Rough figures, taken from calculations and perturbed at random.

The approximate DFT-HSE06 value of the energy change on moving the impurity from the interior of In0.5Ga0.5P to the interior of In0.5Al0.5P for interfacial P-site Se in the In0.5Al0.5P/In0.5Ga0.5P(001) heterostructure (at a coverage of 1.55 × 10¹⁴ atoms cm⁻²) is about 0.06 eV.
For the solute partitioning energy from silicon into Si0.75Ge0.25 for the Cu interstitial at the interface between Si0.75Ge0.25 and the Si(001) substrate (at a coverage of 1.69 × 10¹⁴ atoms cm⁻²) (remark: the alloy is an ordered stand-in), the approximate DFT-HSE06 value is 0.1 eV.
The energy change on moving the impurity from the interior of GaN to the interior of In0.25Ga0.75N obtained with approximate DFT-HSE06 for an interstitial chlorine atom at the interface of In0.25Ga0.75N grown on (0001)-oriented GaN (at a coverage of 2.85 × 10¹⁴ atoms cm⁻²) is about -0.8 eV.
For C in place of Ge or Si at the interface of Si0.5Ge0.5 on Ge(001) (1.55×10¹⁴ per cm²) (remark: the alloy is an ordered stand-in), the approximate DFT-r2SCAN solute partitioning energy from germanium into Si0.5Ge0.5 is -0.13 eV.
The approximate DFT-HSE06 value of the partitioning energy (bulk Ge minus bulk Si) for Te substituting for Ge or Si at the Ge/Si(110) heterointerface (at a coverage of 1.59 × 10¹⁴ atoms cm⁻²) is -0.3 eV.
Approximate DFT-r2SCAN energy change on moving the impurity from the interior of GaAs to the interior of In0.5Ga0.5P for an interstitial fluorine atom at the interface of In0.5Ga0.5P grown on (001)-oriented GaAs (at a coverage of 1.56 × 10¹⁴ atoms cm⁻²): about 0.05 eV.
Within the approximate DFT-HSE06 approximation, the energy change on moving the impurity from the interior of In0.5Ga0.5P to the interior of In0.5Al0.5P for interfacial P-site Te in the In0.5Al0.5P/In0.5Ga0.5P(001) heterostructure (at a coverage of 1.55 × 10¹⁴ atoms cm⁻²) takes the value 0.08 eV.
